Machine-learning estimates for possibly hypothetical materials (not calculations):

* cubic CdS(110)/K₂O(110) stack: ML-r2SCAN+rVV10 (remark: this method failed a lab check) work of separation 1.06 J/m²
* P63/mmc Os(0001) on P-3m1 BaMg2P2(0001): ML-r2SCAN+rVV10 (remark: this method failed a lab check) work of separation 2.04 J/m²